Machine-learning estimates:

| Formula | Space group | System | Theory | Remark | Result |
|---|---|---|---|---|---|
| C15H21NO3(10-2) slab | P21 | from the bulk band edges | ML-r2SCAN+rVV10 | - | ionization potential (IP) 5.33 eV |
| La3Ag3Bi4 | I-43d | Bi vacancy | ML-DD-RSH-CAM | further charges may be stable | transition level ε(−/0) measured from the VBM 0.52 eV |
| Mg2BeO3 | Pnma | Li-on-Mg substitution | ML-DFT-HSE06 | further charges may be stable | transition level ε(−/0) measured from the VBM 0.64 eV |
| Rh2Ir9In | P4/mmm | - | ML-DFT-r2SCAN | - | shear modulus G 170 GPa |
| Si0.9La0.1O1.25N0.46 glass | - | - | ML-DFT-r2SCAN | a learned potential made the glass | estimated E_gap (incl. tail states) 3.43 eV |
| PtGa2 on N-terminated diamond(110) | - | - | ML-DFT-r2SCAN | - | interface energy 5.07 J m⁻² |
| amorphous B53Hf47 oxynitride with 42% N | - | - | ML-r2SCAN+rVV10 | a learned potential made the glass | mass per unit volume 6.46 g cm⁻³ |
| K2MgCeTe4 | P2/m | - | ML-r2SCAN+rVV10 | - | effective mass (holes) 1.37 m_e |